ML estimates for real and hypothetical materials (not calculations).

| compound | space group | system | method | result |
|---|---|---|---|---|
| orthorhombic Mn4Si3 | I222 | (001) slab | ML-RPBE | adsorption energy of CO by RPBE -1.48 eV |
| CaSi | Immm | (001) surface | ML-RPBE | adsorption energy of N by RPBE -0.29 eV |
| orthorhombic Mg2(OH)3Cl | Pnma | (013) slab | ML-DFT (r2SCAN) | adsorption energy of H by r2SCAN 1.39 eV |
| Mg12Te7Ga2 | P3 | (02-21) surface | ML-RPBE | adsorption energy of S by RPBE -1.59 eV |
| monoclinic Eu2Cu7Al3 | P2/m | (001) slab | ML-RPBE | adsorption energy of N by RPBE -0.69 eV |
| Sr2CuGa7 | P-4m2 | (100) surface | an ML model of the study of adsorption in HSE06+D4 (starting from r2SCAN's structures) | adsorption energy of F by HSE06+D4 -1.95 eV |
| cubic ZnGaSn | F-43m | (210) slab | an ML model of the study of adsorption in HSE06+D4 (starting from r2SCAN's structures) | adsorption energy of N by HSE06+D4 0.70 eV |
| orthorhombic Pt2PdSi | Pnma | (210) slab | ML-DFT (r2SCAN) | adsorption energy of N by r2SCAN 0.58 eV |
| orthorhombic Ra3CrO6 | Cmc21 | (110) slab | an ML model of the study of adsorption in HSE06 (starting from r2SCAN+rVV10's structures) | adsorption energy of H by HSE06 -1.55 eV |
| monoclinic CaAu2P | Cm | (010) slab | an ML model of the study of adsorption in HSE06 (starting from r2SCAN's structures) | adsorption energy of H by HSE06 -0.34 eV |
| Li3Ti6Mn2Ag15Au12 | R3m | (11-23) surface | an ML model of the study of adsorption in HSE06+D4 (starting from r2SCAN's structures) | adsorption energy of C by HSE06+D4 2.76 eV |
| tetragonal V2NiH6 | I4/mmm | (001) slab | ML-DFT (r2SCAN) | adsorption energy of H by r2SCAN 0.08 eV |
| cubic Mo3Sb | Pm-3n | (211) slab | ML-RPBE | adsorption energy of H by RPBE -0.68 eV |
| Mn4Zn4Ga3Co8 | I4/mmm | (102) surface | ML-RPBE | adsorption energy of O by RPBE -0.66 eV |
| cubic iron palladium | Pm-3m | (110) slab | ML-RPBE | adsorption energy of O by RPBE -0.14 eV |
| orthorhombic titanium monosilicide | Pnma | (210) slab | an ML model of the study of adsorption in HSE06 (starting from r2SCAN's structures) | adsorption energy of CO by HSE06 -1.09 eV |